At the ML-r²SCAN+rVV10 with HSE06 band edges level, a Bi (0001) coating on Sr-terminated SrSnO₃ (010) shows an electron barrier of 1.27 eV.
According to ML-r²SCAN with HSE06 band edges, Sm on the Cu site in delafossite CuSmO₂ (remark: further charges may be stable; 4f levels left out) has a transition level above valence band (0/-1) of 3.10 eV.